Approximate values: calculated results with some random noise added.

For the metastable transition level ε(5+/4+) measured down from the CBM for the F_O–N_O center in ordered Hf0.5Zr0.5O2 (Pc, monoclinic, alloy with ordered site occupancy), the approximate HSE06 value is about 4.85 eV.
Applied to W_i diffusion in diamond-cubic carbon (q = 0), approximate r2SCAN gives the energy barrier for three-dimensional migration as 4.16 eV.
Modelling the Nb_Ti–Vac_Ti center in tetragonal strontium titanium trioxide (remark: sensitive to the host's soft mode; the perfect host can distort, which the reference lacks; Nb_Ti–v_Ti can rearrange into a lower defect) with approximate HSE06, one finds that the metastable transition level ε(2−/3−) measured down from the CBM is about 3.09 eV.
The approximate r2SCAN value of the work of separation with slabs frozen at the interface geometry for Re3Pd/a-HfO2 (remark: a learned potential made the glass) is about 1.80 J/m².
With approximate PBE0, the metastable transition level ε(2+/+) measured from the VBM for the point defect N_O in A-type lanthanum sesquioxide (remark: the host may rearrange around N_O(+2)) is 2.5 eV.
The entry for the Na_Zn–Vac_Zn center in wurtzite zinc monoxide (P63mc, hexagonal) (remark: a level of Na_Zn may be missing) records the approximate r2SCAN complex binding energy (Na_Zn^- + Vac_Zn^- -> (Na_Zn–Vac_Zn)^2-, positive = bound) as -0.9 eV.
For tungsten containing dissolved barium at 450 kelvin, the approximate r2SCAN solute segregation energy at the strongest trapping site is about -4.0 eV.
Result for the Sn0.0625Si0.9375–Ge0.125Si0.875 heterointerface, strained to Si (110), approximate HSE06 + SOC level, conduction band offset of Si0.875Ge0.125 with respect to Si0.9375Sn0.0625: about 0.06 eV.
When the β-Al1.25In0.25Ga0.5O3–β-AlGaO3 heterointerface, strained to β-Al1.25In0.25Ga0.5O3 (010) is treated with approximate dielectric-dependent hybrid + SOC, the conduction band offset of β-AlGaO3 with respect to β-Al1.25In0.25Ga0.5O3 is about 0.24 eV.
